# A fitted model's guesses

We ran ML-r2SCAN+rVV10 with HSE06 band edges on tetragonal CdSnP₂(101)/orthorhombic Pb₂OClF(001) and found that its VBO (CdSnP₂ − Pb₂OClF) is 1.9 eV.
We ran ML-r2SCAN on Tc₃Sc/amorphous ZrO₂, with 2 O/nm² at the interface (remark: a learned potential made the glass) and found that its rigid work of separation is 4.0 J/m2.
When GdGeO₆Sb in P312, No. 149 is calculated with ML-r2SCAN, the electron effective mass is 0.4 m_e.
We ran ML-r2SCAN on fluorite-type AuGa₂ and found that its predicted VBM–CBM gap is 0.0 eV.
When Co₉Fe₄Mn₃ in Pm-3m, No. 221 is calculated with ML-r2SCAN, the bulk elastic modulus is 203 GPa.
When As₂GaGe₂LiSi₅ in P31m, No. 157 is calculated with ML-r2SCAN+rVV10, the E_form is -0.1 eV atom⁻¹.
When La₂Mn₂O₇ in Fd-3m, No. 227 is calculated with ML-HSE06, the ε_∞ is 6.5.
We ran ML-r2SCAN with HSE06 band edges on a Rh interstitial in Lu₂O₆W in P2₁2₁2₁, No. 19 (remark: further charges may be stable) and found that its (-1/0) acceptor level above the valence band is 3.9 eV.
When a N dopant on an O site in calcium magnesium metasilicate in C2/c, No. 15 is calculated with ML-r2SCAN with HSE06 band edges (remark: further charges may be stable), the (-1/0) acceptor level above the valence band is 2.5 eV.
When Se on P's site in IrP3 in Im-3 is calculated with ML-r2SCAN with HSE06 band edges (remark: further charges may be stable), the (-1/0) acceptor level above the valence band is 0.2 eV.
We ran ML-r2SCAN on As₄Ga₅P in I4/mmm, No. 139 and found that its modulus of rigidity (G) is 46 GPa.
We ran ML-r2SCAN+rVV10 on HfNa₃Se₈Y₃ in R-3m, No. 166 and found that its electron effective mass is 0.6 m_e.
When crystalline MoScN₂/amorphous HfO₂, with 4.5 O/nm² at the interface is calculated with ML-r2SCAN (remark: a learned potential made the glass; this method failed a lab check), the effective gate work function φ_m,eff is 5.0 eV.
We ran ML-r2SCAN on amorphous SiO2/HfO2 with an oxide layer of 50% Al and 50% Hg (remark: a learned potential made the glass; this method failed a lab check; the HfO2 is largely crystalline) and found that its threshold voltage shift is -0.46 V.
When a-La₂₁.₈Zr₁₂.₆Hf₂.₆O₆₃ is calculated with ML-r2SCAN with HSE06's shift (remark: a learned potential made the glass; this method failed a lab check), the predicted Tauc gap energy E_T is 5.2 eV.
We ran ML-r2SCAN and r2SCAN+rVV10 on Bi₂O₂Se₃Zn₂ in C2/m, No. 12 and found that its static ε_r is 45.
When interstitial H in WMoS4 in Cmm2 is calculated with ML-DD-RSH-CAM (remark: further charges may be stable), the (0/+1) donor level above the valence band is 0.9 eV.
We ran ML-r2SCAN+rVV10 on a (001)-oriented surface of Ga₂Se₂Sr₃ in P2₁/m, No. 11 and found that its work function Φ is 2.5 eV.
We ran ML-r2SCAN on CoHf₁₆IrPd₆ in R-3m, No. 166 and found that its unscreened plasma frequency is 2.2 eV.
We ran ML-r2SCAN on a learned potential's paths on Ag interstitial migration in AgGeLa₃Te₇ in P6₃, No. 173 (ion charge: 1, path: the easiest) and found that its barrier height for migration is 0.3 eV.
When a F dopant on an O site in Na₄O₅U in I4/m, No. 87 is calculated with ML-r2SCAN with HSE06 band edges (remark: further charges may be stable), the (-1/0) acceptor level above the valence band is 4.1 eV.
We ran ML-HSE06 on a Si dopant on a P site in As₇Ga₈P in F-43m, No. 216 (remark: further charges may be stable) and found that its (-1/0) acceptor level above the valence band is 0.0 eV.
When amorphous arsenic-tellurium-selenium (28 at.% As, 42 at.% Te and 30 at.% Se) is calculated with ML-r2SCAN+rVV10 (remark: a learned potential made the glass), the dens. is 5.1 g/cc.
We ran ML-r2SCAN on GdO₁₆ReZr₆ in I422, No. 97 and found that its E_form is -3.4 eV atom⁻¹.
When amorphous copper-nitrogen (48 at.% Cu and 52 at.% N, 2.735 g/cc) is calculated with ML-r2SCAN+rVV10 (remark: a learned potential made the glass), the ΔE_f is 0.4 eV atom⁻¹.
When AlTi3N in Pm-3m is calculated with ML-r2SCAN, the bulk resistivity at room temperature is 70 uOhm cm.
We ran ML-r2SCAN on Ba₄Co₃Fe₂Pd₂Rh₃Sn₂ in I-42d, No. 122 and found that its E_form is -0.2 eV atom⁻¹.
When monolayer PbI₂ on a Re(0001) electrode is calculated with ML-r2SCAN+rVV10, the unrelaxed W_sep is 0.7 J/m2.
When I-42d MgSiAs2(001) on P3121 Te(10-10) is calculated with ML-r2SCAN+rVV10 (remark: this method failed a lab check), the ideal work of separation is 0.9 J/m2.
We ran ML-r2SCAN on AuRhRu₂ in P4/mmm, No. 123 and found that its E_form is 0.2 eV atom⁻¹.
We ran ML-HSE06 on CuO₃₆Zn₃₅ in P3m1, No. 156 and found that its predicted VBM–CBM gap is 2.1 eV.
When a (110)-oriented surface of RuSi₂ in Cmce, No. 64 (from the bulk band edges) is calculated with ML-HSE06, the ionization energy is 4.8 eV.